Machine-learning estimates, not calculations

ML-estimated r2SCAN+rVV10 run on Ba₂OTe(001)/KF(100) finished: separation work = 0.3 J/m2
ML-estimated r2SCAN+rVV10 run on Al(100)/Pb₂ZrTiO₆(110) [perovskite (100)] (remark: this method failed a lab check: work of separation) finished: separation work = 1.5 J/m2
ML-estimated r2SCAN+rVV10 run on CoAl(110)/BaSiF₆(112̄0) (remark: this method failed a lab check: work of separation) finished: separation work = 0.4 J/m2